Surrogate-model predictions

- silicon carbide (space group No. 216), Co hopping between interstitial positions, 3C, q = 0: ML-hybrid DFT (HSE06) migration barrier 1.81 eV